{"formula": "orthorhombic Mg4O(PO4)2", "sg": "Pnma, No. 62", "xc": "ML-r²SCAN", "elastic modulus (E) [GPa]": 160}